Predictions of a model fitted to DFT for possibly hypothetical materials (not simulated directly):

[ML-HSE06] ordered AgSn2Te0.5Se3S0.5 in P2/m: estimated bandgap energy = 0.00 eV